trigonal K2Pa(PO4)2 (P-3) was studied in ML-r2SCAN, where its predicted band gap equals 1.26 eV. Within ML-PBEsol, cubic Ti5Ni8Ga3 (Pm-3m) is found to have a predicted band gap of 0.00 eV.